Formula & Symmetry & System & Functional & Isotopically pure κ$_{ph}$ [W/mK] \\
\hline
Li$_{3}$MnAl$_{3}$O$_{7}$ & R-3m, No. 166 & T = 300 K & ML-r2SCAN meta-GGA & 13.4 \\
LiCr$_{5}$S$_{8}$ & F-43m, No. 216 & T = 300 K & ML-r2SCAN meta-GGA & 12.6 \\